# ML estimates for real and hypothetical materials

At the ML-r2SCAN+rVV10 level, RuAl(110) on top of WB(110) shows a separation between the metal and substrate slabs of 1.7 Å.
At the ML-DFT-r2SCAN level, triclinic NdSc3(BO3)4 [P-1] (absolute temperature 300 K) shows an ω at 50% κph accumulation of 81 cm-1.
According to ML-DFT-r2SCAN, monoclinic ScAg2Sn6 [C2/m] has an imaginary part of the dielectric constant due to interband transitions at 0.5 eV of 101.
According to ML-r2SCAN shifted to the HSE06 gap, triclinic Ra3Sn6O12N2 [P-1] has a lowest photon energy with direct absorption coefficient α_dir ≥ 1 μm⁻¹ of 3.4 eV.
At the ML-r2SCAN+rVV10 level, monoclinic CsLiGeSe2S [C2/m] shows a splitting between the lowest and second-lowest conduction bands of 0.7 eV.
According to ML-DFT-r2SCAN, orthorhombic TaMn2V3GaPt [Pmma] has a resistivity–mean free path product along the best axis of 13 ×10⁻¹⁶ Ω m².
At the ML-DFT-r2SCAN level, tetragonal Rh3IrZn2 [P4/mmm] shows an interconnect figure of merit ρλ of 9 ×10⁻¹⁶ Ω m².
At the ML-DFT-r2SCAN level, tetragonal Sr2Zr2Nb4V3Ni5 [I4/mmm] shows a stiffness coefficient c66 of 65 GPa.
At the ML-DFT-r2SCAN level, cubic NaSrAlH6 [F-43m] shows a r2SCAN gap without SOC of 3.0 eV.
At the ML-DFT-r2SCAN level, tetragonal TaWIr2 [P4/mmm] shows a transport spin polarization Pt of 0 %.
At the ML-r2SCAN+rVV10 level, Mo(110) on top of SrHfO3(001) shows a separation between the metal and substrate slabs of 1.5 Å.
According to ML-DFT-r2SCAN, rhombohedral BeSi(AlO3)2 [R-3] has a cohesive energy per atom with spin-orbit coupling (SOC) of 6.4 eV per atom.